Compound  Theory  Remark  Work of separation W_sep [J m-2]
Fd-3m LuRh2(100) on P6/mmm AlB2(10-12)  ML-r2SCAN+rVV10  this method failed a lab check  4.0
α-Ti3AlC2(0001) covered by orthorhombic Nb3B4(001)  ML-r2SCAN+rVV10  this method failed a lab check  4.3
Fd-3m Bi2Ir2O7(110) on Pnma LaGaO3(100), fit 2  ML-r2SCAN+rVV10  this method failed a lab check  1.6
orthorhombic BaCu2Se2(100) covered by half-Heusler LiZnP(110)  ML-r2SCAN+rVV10  this method failed a lab check  1.2
monoclinic Ga2O3(100) covered by tetragonal Cu2HgGeS4(001)  ML-r2SCAN+rVV10  this method failed a lab check  0.5
tetragonal ZnSnAs2(110) covered by orthorhombic TiGe2(010)  ML-r2SCAN+rVV10  this method failed a lab check  1.3
rhombohedral Ca2AsI(10-14) covered by orthorhombic Li2PdO2(001)  ML-r2SCAN+rVV10  this method failed a lab check  0.8
B2 TbMg(100) covered by tetragonal Ba2ZrO4(001)  ML-r2SCAN+rVV10  this method failed a lab check  1.5